Estimates, from a fitted model

Each compound, then its ML-estimated indentation hardness [GPa]
Ni0.37Co1.63B: 12
TlSbN2: 2.9
SiB2Pd5: 7.7
Rh3Sn: 3.5
K3ReO5: 2.2
Sr3MgNb2Se9 (P-3m1): 2.5
MgLuCuS3: 3.2
ZrCr5: 8